Calculated results with some random noise added

GaN (P63mc), Be on interstitial sites in charge state +2, wurtzite by approximate r2SCAN => migration barrier (within the (0 0 1) plane) 1.11 eV